monoclinic Zr2Zn3Ga3PdPt [#11], (001) surface plane
functional: ML-DFT (r2SCAN)
surface energy: 1.4 J/m²

hexagonal Ag3Zn4 [#176], (12-30) surface plane
functional: ML-DFT (r2SCAN)
work function: 4.5 eV

cubic Fe3P2 (iron(II) phosphide) [#206]
functional: ML-DD-r2SCANH
predicted band gap: 0.4 eV

interface of InSbP (P fraction 0.5) with AlAsP (P fraction 0.5), coherently strained to (110)-oriented In0.25Al0.75As
functional: ML-HSE06 + SOC
remark: this method failed a lab check
hole barrier from the first layer into the second: 1.2 eV

interface of La0.5Bi0.5LuO3 with Sr0.5Pb0.5ZrO3, coherently strained to (001)-oriented LaSc0.5In0.5O3
functional: an ML model of a dielectric-dependent hybrid + SOC
remark: this method failed a lab check
electron barrier from the first layer into the second: 0.3 eV

monoclinic C14H12CoF2O6 [#14], C vacancy (V_C)
functional: ML-DD-RSH-CAM
remark: further charges may be stable
transition level above valence band (+1/0): 1.4 eV

film of BiPd on ZrO2
functional: ML-DFT (r2SCAN)
remark: a learned potential made the glass; this method failed a lab check
effective work function: 4.4 eV

rhombohedral LaCa3Sb3 [#148]
functional: ML-HSEsol
predicted band gap: 1.3 eV